# Neural-network predictions for possibly hypothetical materials

Compound, Symmetry, System, Functional, Remark, Formation energy with Fermi level at valence band top (charge -1) [eV]
LaTlCu2O2Se2, P4mm, "Eu on La's site, in the growth that favours it most", ML-r2SCAN with HSE06 band edges, further charges may be stable, 0.92